Output of a DFT surrogate for materials that may not exist

Calculations on the monoclinic Ir2La4Ru5Sm10(1 0 1) surface (space group C2/m) with ML-PBEsol yield a vacuum work function of 2.9 eV. With ML-r2SCAN, we obtain for monoclinic AlMgN4Si2 (space group Pc) an estimated energy band gap of 2.4 eV. Calculations on the (0001) surface of Mo4ReN3 (space group P3m1) with ML-RPBE yield a ΔE_CH3* (RPBE) of 0.2 eV. With ML-r2SCAN, we obtain for CdWTeO6 (space group P-421m) (remark: without LO-TO splitting) a highest Γ-point phonon frequency of 958 cm^-1.